Estimates for ideal, clean interfaces

Q: What does ML-estimated r2SCAN+rVV10 give for a film of Pm-3m HoMg(110) on P63/mmc Er(10-11)?
A: The work of separation is 2.1 J/m².

Q: What does ML-estimated r2SCAN+rVV10 give for a film of Cmce Ga(111) on Cmcm YGe3(001)?
A: The work of separation is 1.6 J/m².

Task: estimate the ML-estimated r2SCAN+rVV10 result for a film of Pm-3n Cr3Si(111) on P-31m Ta2N(0001).
Answer: work of separation 6 J/m²

Task: estimate the ML-estimated r2SCAN+rVV10 result for the La(111)/fluorite-type BaF2(110) interface (remark: this method failed a lab check: a work of adhesion's change between two substrates).
Answer: work of separation 0.7 J/m²

Q: What does ML-estimated r2SCAN+rVV10 give for a film of C2/m CoGe(110) on R-3m RbSmO2(0001) (remark: this method failed a lab check: work of separation)?
A: The work of separation is 0.5 J/m².

Task: estimate the ML-estimated r2SCAN+rVV10 result for a film of P21/c Ba2TiO4(10-1) on Pnma YCrO3(100).
Answer: work of separation 1.8 J/m²

Task: estimate the ML-estimated r2SCAN+rVV10 result for a film of C2/m TaSb2(001) on F-43m CdSe(110) (remark: this method failed a lab check: work of separation).
Answer: work of separation 1.4 J/m²

Task: estimate the ML-estimated r2SCAN+rVV10 result for R-3m TlBiS2(0001) on P-421m AgYTe2(101).
Answer: work of separation 0.4 J/m²

Task: estimate the ML-estimated r2SCAN+rVV10 result for a film of Pm-3m HfRu(110) on I-42m Cu2HgGeS4(001) (remark: this method failed a lab check: work of separation).
Answer: work of separation 2.6 J/m²

Task: estimate the ML-estimated r2SCAN+rVV10 result for a film of Fm-3m Ba2MgWO6(110) on Pnma LaGaO3(001).
Answer: work of separation 1.1 J/m²

Task: estimate the ML-estimated r2SCAN+rVV10 result for a film of P63/mmc Ru(10-10) on P6/mmm ScB2(11-20).
Answer: work of separation 4.6 J/m²

Task: estimate the ML-estimated r2SCAN+rVV10 result for a film of Fd-3m MgAl2O4(100) on I-42m Cu2HgGeS4(001).
Answer: work of separation 1.2 J/m²

Task: estimate the ML-estimated r2SCAN+rVV10 result for a film of C2/m Nb6C5(11-1) on Fm-3m HfO2(111) (remark: this method failed a lab check: work of separation).
Answer: work of separation 1.8 J/m²

Q: What does ML-estimated r2SCAN+rVV10 give for Im-3m W(100) on Cmcm Pd3S(111)?
A: The work of separation is 5.1 J/m².

Task: estimate the ML-estimated r2SCAN+rVV10 result for a film of Im-3m Mo(110) on R3c BiAlO3(11-20) (remark: this method failed a lab check: work of separation).
Answer: work of separation 3.3 J/m²

Q: What does ML-estimated r2SCAN+rVV10 give for a film of Fd-3m PrMg2(100) on Fm-3m TiN(100)?
A: The work of separation is 1.8 J/m².

Q: What does ML-estimated r2SCAN+rVV10 give for a film of Pnma TiSi(001) on Pbam Y4C5(010)?
A: The work of separation is 3.9 J/m².

Task: estimate the ML-estimated r2SCAN+rVV10 result for Pm-3m NdZn(100) on P63/mmc MnAs(10-10).
Answer: work of separation 2.4 J/m²

Task: estimate the ML-estimated r2SCAN+rVV10 result for a film of Fm-3m Au(100) on Fm-3m K2S(110) (remark: this method failed a lab check: work of separation).
Answer: work of separation 0.8 J/m²

Task: estimate the ML-estimated r2SCAN+rVV10 result for the Rh(111)/anti-rutile-type Ti2N(101) interface (remark: this method has passed no lab check, and failed one on pairs that react).
Answer: work of separation 4.4 J/m²

Task: estimate the ML-estimated r2SCAN+rVV10 result for Im-3m W(110) on Pm-3m TbHg(111).
Answer: work of separation 3.3 J/m²

Task: estimate the ML-estimated r2SCAN+rVV10 result for a film of P4/mbm Nb3B2(111) on I4/mcm Zr2Si(101).
Answer: work of separation 4 J/m²

Q: What does ML-estimated r2SCAN+rVV10 give for the Cr(110)/Hf-terminated orthorhombic perovskite-type SrHfO3(101) interface (remark: this method failed a lab check: a work of adhesion's change between two substrates)?
A: The work of separation is 1.9 J/m².

Q: What does ML-estimated r2SCAN+rVV10 give for a film of Pm-3m Ca3SnO(110) on Fm-3m BaSe(100)?
A: The work of separation is 0.6 J/m².